Estimated by a model fitted to DFT

At the ML-r²SCAN+rVV10 level, orthorhombic gallium(100) with a tetragonal SrGa4(101) overlayer shows a work of separation of 1.3 J/m². According to ML-r²SCAN+rVV10, cubic calcium fluoride (110) with a cubic PrPt2(110) overlayer (remark: this method failed a lab check: work of separation) has a work of separation of 1 J/m². According to ML-r²SCAN+rVV10, Fm-3m Ca(111) on P4/nmm LaOF(101) (remark: this method failed a lab check: work of separation) has a work of separation of 1.1 J/m². At the ML-r²SCAN+rVV10 level, Fm-3m La(111) on F-43m SiC(111)B (remark: this method failed a lab check: work of separation) shows a work of separation of 3.7 J/m². At the ML-r²SCAN+rVV10 level, rhombohedral barium orthovanadate (0001) with a cubic Ti3AlN(100) overlayer (remark: this method failed a lab check: work of separation) shows a work of separation of 0.8 J/m². According to ML-r²SCAN+rVV10, I4/mcm Hf2Si(211) on Fm-3m LaBi(100) has a work of separation of 1.8 J/m². At the ML-r²SCAN+rVV10 level, cubic PrHg(110) with an orthorhombic Ru2Si(010) overlayer shows a work of separation of 3.3 J/m². According to ML-r²SCAN+rVV10, 6H silicon carbide (0001)B with a hexagonal Ti2InN(0001) overlayer (remark: this method failed a lab check: work of separation) has a work of separation of 6.4 J/m². According to ML-r²SCAN+rVV10, cubic lead fluoride (110) with a cubic VFeSb(110) overlayer has a work of separation of 1.2 J/m². At the ML-r²SCAN+rVV10 level, orthorhombic cobalt digermanide (201) with a hexagonal molybdenum mononitride (10-11) overlayer shows a work of separation of 3 J/m². According to ML-r²SCAN+rVV10, orthorhombic bismuth tantalate (010) with a cubic VFeSb(110) overlayer has a work of separation of 0.6 J/m². At the ML-r²SCAN+rVV10 level, hexagonal tungsten diselenide (0001) with a cubic SrPd2(111) overlayer (remark: this method failed a lab check: work of separation) shows a work of separation of 1 J/m².